Approximate values: calculated results with some random noise added.

Within the approximate DFT-r2SCAN approximation, the migration barrier (within the (0 1 0) plane) for Sb migration by the interstitial mechanism in HfZrO4 (Pc, ordered ferroelectric, charge +5) (remark: The r2SCAN search in the smaller supercell gave a path whose top lies 0.3 eV above this path's highest saddle in that same cell; In r2SCAN the search met a form with two or more host atoms on other elements' sites, 2.4 eV under the path's top) takes the value about 2.96 eV.
If you need the migration barrier (in all three dimensions) for C migration by the vacancy mechanism in BN (F-43m, zinc-blende, on N's site, paired with a vacancy of N, charge 0), approximate DFT-r2SCAN gives 6.9 eV.
The approximate DFT-HSE06 number for the migration barrier (in all three dimensions) of C migration by the vacancy mechanism in ZrSiO4 (I41/amd, zircon-type, on O's site, paired with a vacancy of O, charge -2) is 4.3 eV.
Based on approximate DFT-r2SCAN, the migration barrier (in all three dimensions) for Cl hopping between interstitial positions in bixbyite Y2O3 (Ia-3, -1 charge state) is estimated at about 2.07 eV.
Based on approximate DFT-HSE06, the migration barrier (within the (0 0 1) plane) for F hopping between interstitial positions in ZnO (-1 charge state) is estimated at 0.81 eV.
